Estimated by a model fitted to DFT

compound  space group  case  theory  result
rutile SnO2  -  gallium at a tin site next to a rhenium atom occupying a tin site  estimated HSE06  binding energy (positive if they attract) (Ga_Sn(-1) + Re_Sn(+3) → Ga_Sn–Re_Sn(+2)) 1.44 eV
wurtzite AlN  P63mc  titanium on the aluminum site paired with a potassium interstitial  estimated HSE06  binding energy (positive if they attract) (Ti_Al(+1) + K_i(+1) → Ti_Al–K_i(+2)) -0.36 eV
α-Al2O3  R-3c  substitutional Zn on the Al site with the Be-on-Al substitution as its nearest neighbour  ML-predicted HSE06  complex binding energy with E_F at the conduction band's bottom -0.41 eV
tetragonal SrTiO3  I4/mcm  complex of substitutional Re on the Sr sublattice and Y replacing a Sr atom  estimated HSE06  binding energy of the +3 complex -0.06 eV
hexagonal BN  -  B replacing a N atom paired with Ca replacing a B atom  estimated HSE06  neutral binding energy 2.38 eV
monoclinic HfO2  -  Nb-on-Hf substitution paired with one Fe atom in place of a host Hf atom at nearest-neighbour distance  surrogate HSE06  binding energy (positive if they attract) (Fe_Hf(-1) + Nb_Hf(+1) → Fe_Hf–Nb_Hf(0)) 0.3 eV
zinc-blende CdTe  F-43m  interstitial Ni next to interstitial Te  ML-estimated HSE06  charge-neutral pair binding energy 0.35 eV
fluorite CaF2  -  interstitial C immediately neighbouring substitutional Zn on the Ca site  surrogate HSE06  binding energy (positive if they attract) (Zn_Ca(-1) + C_i(-1) → Zn_Ca–C_i(-2)) 1.03 eV
cubic diamond (C)  -  1NN complex of an interstitial Na atom with an interstitial H atom  estimated HSE06  pair binding energy for a Fermi level at mid-gap 0.86 eV
CuAu-I ordered InGaAs2  P-4m2  Sn substituting for In paired with interstitial K, an ordered alloy  surrogate HSE06  pair binding energy (Sn_In(+1) + K_i(+1) → Sn_In–K_i(+2)) -0.3 eV
zinc-blende GaP  F-43m  Te on P's site next to interstitial K  ML-predicted HSE06  equilibrium binding energy at the valence band's top -0.34 eV
wurtzite GaN  -  Na_Ga-Li_i complex  ML-predicted HSE06  complex binding energy, Na_Ga(-1) + Li_i(+1) → Na_Ga–Li_i(0) 0.93 eV
zinc-blende InP  -  nearest-neighbor pair of silicon on the indium site and substitutional fluorine on the phosphorus sublattice  surrogate HSE06  binding energy for E_F pinned at the valence band's top -0.17 eV
periclase (MgO)  -  Nb-on-Mg substitution adjacent to F at a site normally held by O  ML-predicted HSE06  fixed-charge binding energy (q = +2) -0.38 eV
monoclinic ZrO2  -  B on Zr's site next to Ge on Zr's site  ML-estimated HSE06  binding energy of the pair in charge state 0 0.59 eV
β-Ga2O3  -  one C atom in an interstitial position paired with an empty O lattice site at nearest-neighbour distance  surrogate HSE06  binding energy (positive if they attract) (v_O(0) + C_i(+2) → v_O–C_i(+2)) 1.27 eV